Formula, Theory, CBM of SnTe relative to AlInP2 [eV]
"Fm-3m SnTe(100) on P-4m2 AlInP2(100) [zincblende (110)], fit 3", ML-r²SCAN+rVV10 with HSE06 band edges, -0.8